Estimated by a model fitted to DFT

- La(111) on TaN(10−10) (tungsten carbide structure): estimated r2SCAN+rVV10 (remark: this method has passed no lab check, and failed one on pairs that react) interfacial work of separation 2.71 J/m2
- Pnma BaBr2(001) on P-62m CaAgAs(10-10): estimated r2SCAN+rVV10 interfacial work of separation 0.73 J/m2
- Fm-3m Co(111) on P63/mmc CuS(0001): estimated r2SCAN+rVV10 interfacial work of separation 2.82 J/m2
- CoO(100) (Fm-3m) covered by AlN(0001)A (P6<sub>3</sub>mc): estimated r2SCAN+rVV10 interfacial work of separation 1.98 J/m2
- PbO(100) (Pbcm) covered by Hf<sub>3</sub>Al<sub>3</sub>C<sub>5</sub>(0001) (P6<sub>3</sub>/mmc): estimated r2SCAN+rVV10 (remark: this method failed a lab check: work of separation) interfacial work of separation 0.76 J/m2
- Cmcm Ta3N5(001) on R-3m MgAl2Se4(0001): estimated r2SCAN+rVV10 interfacial work of separation 0.35 J/m2
- PtO<sub>2</sub>(100) (Pnnm) covered by Cd(0001) (P6<sub>3</sub>/mmc): estimated r2SCAN+rVV10 (remark: this method failed a lab check: work of separation) interfacial work of separation 2.42 J/m2
- Ge<sub>2</sub>Sb<sub>2</sub>Te<sub>5</sub>(0001) (P-3m1) covered by KSmS<sub>2</sub>(0001) (R-3m): estimated r2SCAN+rVV10 interfacial work of separation 0.25 J/m2
- Ge(100) (Fd-3m) covered by Nb<sub>2</sub>B<sub>3</sub>(010) (Cmcm): estimated r2SCAN+rVV10 (remark: this method failed a lab check: work of separation) interfacial work of separation 2.89 J/m2
- LaRu<sub>2</sub>(110) (Fd-3m) covered by MgPd(110) (Pm-3m): estimated r2SCAN+rVV10 interfacial work of separation 2.61 J/m2
- Fd-3m Ti2C(110) on Fm-3m Ag(110): estimated r2SCAN+rVV10 interfacial work of separation 3.1 J/m2
- BN(0001) (P6<sub>3</sub>/mmc) covered by ZnTe(110) (F-43m): estimated r2SCAN+rVV10 interfacial work of separation 0.23 J/m2